Estimates, from a fitted model

Columns: ML-estimated thermal conductivity [W/(m K)]; ML-estimated volume per atom [Å³ per atom]; ML-estimated bulk modulus [GPa]; ML-estimated enthalpy of formation [eV/atom]; ML-estimated Debye temperature [K]
RbBiMo2O8 = 1.24, 16.06, 40, -1.9, 240
Ag2K3I5 = 0.399, 38.3, 15, -1.1, 120
Ba0.6CCa0.4O3 = 1.51, 13.61, 56, -2.5, 361
Ti0.99V0.01C0.91 = 41.9, 10.63, 240, -1.0, 931
Ti2Pt3 = 8.7, 15.41, 210, -0.9, 284
Hg0.95Li0.05Cl2 = 0.54, 27.3, 18, -0.8, 118
LiY0.96Er0.04F4 = 5.2, 11.95, 80, -4.1, 425
Sc6SO12 = 4.74, 11.49, 160, -3.5, 600
LaTlS2 = 1.22, 28.5, 40, -1.7, 195
GaCdSiAs3 = 3.13, 23.2, 76, -0.27, 289
HgTl3Al2Sb3Se10 = 0.379, 28.5, 24, -0.49, 144
Ga2Re2Se7 = 2.54, 23.1, 40, -0.51, 215
Ba0.42Pb0.58S = 0.88, 29.2, 39, -1.3, 191
AgCo0.62Ge1.38S4 = 0.85, 20.9, 38, -0.43, 241
Gd6Si2Se6O25 = 2.07, 13.86, 90, -2.5, 360
CeFe4As0.12P11.88 = 13.4, 13.93, 150, -0.64, 665